According to ML-r2SCAN meta-GGA, a hexagonal MgHfSe3(11-21) slab in P6322 has an ionization energy of 6.0 eV. At the ML-r²SCAN+rVV10 level, a tetragonal Pb2SeF2(001) slab in I4/mmm shows an ionization energy of 5.3 eV. At the ML-r2SCAN meta-GGA level, a monoclinic Cs2KC9N5Cl10O12(100) slab in P21/c shows an ionization energy of 6.7 eV. According to ML-r²SCAN+rVV10, an orthorhombic Ba2BiInTe5(010) slab in Cmc21 has an ionization energy of 5.2 eV. At the ML-r2SCAN meta-GGA level, a monoclinic MgBe2(PO4)2(001) slab in C2/c shows an ionization energy of 7.9 eV. At the ML-r²SCAN+U+rVV10 level, the (010) surface of K2CoSiO4 in Pca21 shows an ionization energy of 2.9 eV. At the ML-r2SCAN meta-GGA level, a rhombohedral Rb6PuO6(10-17) slab in R-3 shows an ionization energy of 1.9 eV. At the ML-r2SCAN meta-GGA level, the (01-11) surface of CaBe2As2 in P-3m1 shows an ionization energy of 3.9 eV.